Formula & Theory & Remark & Conduction band step from the semiconductor to the insulator [eV] \\
\hline
amorphous Si0.5Nb0.5O1.93N0.21 gate dielectric on GaN & ML-r²SCAN with hybrid band edges & a learned potential made the glass; this method failed a lab check & 1.20 \\
amorphous Pr2Si2O7 gate dielectric on GaN & ML-r²SCAN with hybrid band edges & a learned potential made the glass; this method failed a lab check; 4f levels left out & 2.66 \\
amorphous Ga0.5Nd0.5O1.09N0.27 on 4H-SiC & ML-r²SCAN with hybrid band edges & a learned potential made the glass; this method failed a lab check; 4f levels left out & -0.23 \\
amorphous Ti0.7Ta0.3O1.56N0.39 on Ge & ML-r²SCAN with hybrid band edges & a learned potential made the glass; this method failed a lab check & 0.93 \\
amorphous La0.7Si0.3O1.65 gate dielectric on 4H-SiC & ML-r²SCAN with hybrid band edges & a learned potential made the glass; this method failed a lab check & 1.24 \\
amorphous Ti0.8Si0.2O2 on monolayer WSe2 & ML-r²SCAN with hybrid band edges & a learned potential made the glass; this method failed a lab check & -0.14 \\
amorphous B0.6Ti0.4O1.7 gate dielectric on GaN & ML-r²SCAN with hybrid band edges & a learned potential made the glass; this method failed a lab check & 1.57 \\
amorphous AlNdO3 gate dielectric on InAlAs2 & ML-r²SCAN with hybrid band edges & a learned potential made the glass; this method failed a lab check; 4f levels left out & 1.94 \\
amorphous Ho2O3 gate dielectric on Ge & ML-r²SCAN with hybrid band edges & a learned potential made the glass; this method failed a lab check; 4f levels left out & 2.42 \\
amorphous Ta0.9Si0.1O2.45 gate dielectric on Si3Ge & ML-r²SCAN with hybrid band edges & a learned potential made the glass; this method failed a lab check & 0.82 \\
amorphous Sm0.9Zr0.1O1.55 gate dielectric on Si & ML-r²SCAN with hybrid band edges & a learned potential made the glass; this method failed a lab check; 4f levels left out & 1.55 \\
amorphous Sr0.9Al0.1O1.05 gate dielectric on 4H-SiC & ML-r²SCAN with hybrid band edges & a learned potential made the glass; this method failed a lab check & -0.41 \\